Learned estimates of DFT results (not calculations):

an ML model of the study of adsorption in HSE06 (starting from r2SCAN's structures) gives a (100)-oriented Cs₂NaMoCl₆ surface in P2₁ an Ead of F using HSE06 of 0.58 eV.
an ML model of the study of adsorption in HSE06+D4 (starting from r2SCAN+rVV10's structures) gives a (0001)-oriented TaNbS₃ surface in P6₃22 an adsorption energy E_ads of CO calculated using HSE06 with the D4 dispersion correction of -1.97 eV.
an ML model of the study of adsorption in HSE06 (starting from r2SCAN+rVV10's structures) gives a (001)-oriented TaCoNi₂ surface in Cmcm an Ead of O using HSE06 of -0.92 eV.
an ML model of the study of adsorption in HSE06 (starting from r2SCAN's structures) predicts that the (110) surface of Mn2RhSe4 in Cm has an Ead of H using HSE06 of -0.05 eV.
ML-DFT-r2SCAN predicts that the (01-12) surface of Sc2Rh3Ge in R-3m has a r²SCAN adsorption energy of NH₃ of -1.23 eV.
ML-RPBE predicts that a (2̄11)-oriented KTiCd₅ surface in P1 has a DFT (RPBE) adsorption energy for C* of 2.72 eV.
an ML model of the study of adsorption in HSE06+D4 (starting from r2SCAN's structures) gives a (001)-oriented WCu surface in Pmma an adsorption energy E_ads of OH calculated using HSE06 with the D4 dispersion correction of -0.56 eV.
ML-RPBE gives a (001)-oriented CaMgIn₃ surface in I4̄m2 a DFT (RPBE) adsorption energy for Cl* of -1.97 eV.
an ML model of the study of adsorption in HSE06 (starting from r2SCAN's structures) predicts that the (010) surface of Al2Ni2Si3 in Cmcm has an E_ads of CO (HSE06) of -0.78 eV.
ML-DFT-r2SCAN predicts that the (0001) surface of Ni6ZnCu5 in P6/mmm has a r2SCAN-calculated hydrogen adsorption energy ΔE_H of -0.72 eV.
ML-RPBE gives a (101̄1)-oriented BiRh₄Te₇ surface in R3 a CO adsorption energy (RPBE) of -1.17 eV.
ML-RPBE gives a (311)-oriented lead monoxide surface in Fm3̄m a H₂O adsorption energy (RPBE) of -0.18 eV.
an ML model of the study of adsorption in HSE06+D4 (starting from r2SCAN's structures) gives a (101)-oriented La₅Y₃ surface in P4/mmm an adsorption energy E_ads of OH calculated using HSE06 with the D4 dispersion correction of -2.64 eV.
ML-DFT-r2SCAN gives a (001)-oriented Sc₂MgN₃ surface in I4/mmm a r2SCAN-calculated hydrogen adsorption energy ΔE_H of -1.49 eV.
ML-RPBE predicts that a (213)-oriented Fe₅B₃ surface in I4/mcm has a DFT (RPBE) adsorption energy for C* of 1.73 eV.
an ML model of the study of adsorption in HSE06+D4 (starting from r2SCAN's structures) gives a (112̄2)-oriented Mg₂Ti₃O₈ surface in P6₃mc a H adsorption energy (HSE06+D4) of -0.12 eV.
ML-RPBE gives a (110)-oriented Pd₅Si₂ surface in Ibam a DFT (RPBE) adsorption energy for N* of 1.00 eV.
ML-RPBE predicts that a (101̄1)-oriented Zr₃ScFe₃Co surface in P3̄1m has a DFT (RPBE) adsorption energy for H* of -0.78 eV.
ML-RPBE predicts that a (001)-oriented Ni₂TiSi surface in Cmcm has a DFT (RPBE) adsorption energy for H* of -0.68 eV.
ML-RPBE gives a (0001)-oriented Co₃IrSn₂ surface in P6/mmm a DFT (RPBE) adsorption energy for N* of -0.47 eV.
ML-DFT-r2SCAN predicts that the (201) surface of CeTc4P2 in Cmmm has a r2SCAN-calculated fluorine adsorption energy ΔE_F of -1.92 eV.
ML-RPBE predicts that a (100)-oriented AlGe₂As surface in Pmn2₁ has a DFT (RPBE) adsorption energy for N* of 0.48 eV.
ML-DFT-r2SCAN predicts that a (100)-oriented Ta₃VCr₄C₇ surface in Imm2 has a r2SCAN-calculated fluorine adsorption energy ΔE_F of -1.47 eV.
ML-RPBE predicts that a (101)-oriented Cu₂TaSi surface in Pnma has a DFT (RPBE) adsorption energy for H* of -0.64 eV.
ML-RPBE gives a (001)-oriented ordered Ba₀.₅Sr₀.₅Au₂ surface in Immm a CH₃ adsorption energy (RPBE) of 0.95 eV.
ML-RPBE gives a (110)-oriented Rh₄Ga₃Ge surface in Im3̄m a DFT (RPBE) adsorption energy for H* of -0.09 eV.
an ML model of the study of adsorption in HSE06+D4 (starting from r2SCAN's structures) predicts that the (100) surface of YP in Fm-3m has an adsorption energy E_ads of CO calculated using HSE06 with the D4 dispersion correction of -0.59 eV.
an ML model of the study of adsorption in HSE06+D4 (starting from r2SCAN+rVV10's structures) predicts that the (310) surface of CoPt2Te4 in C2/m has a S adsorption energy (HSE06+D4) of 0.11 eV.
ML-RPBE gives a (110)-oriented Y₂Ir surface in Fm3̄m a DFT (RPBE) adsorption energy for H* of -0.71 eV.
ML-RPBE predicts that a (100)-oriented Cr₃Ni₃AsN₄F surface in Pm3̄m has a COOH adsorption energy (RPBE) of -0.61 eV.
ML-BEEF-vdW, on RPBE's structures gives the (001) surface of YNi3Si in P4mm an energy of adsorption Ead of hydrogen at the BEEF-vdW level of -0.51 eV.
an ML model of the study of adsorption in HSE06+D4 (starting from r2SCAN's structures) gives a (101̄4)-oriented ThHfN₂ surface in R3̄m a H adsorption energy (HSE06+D4) of -0.73 eV.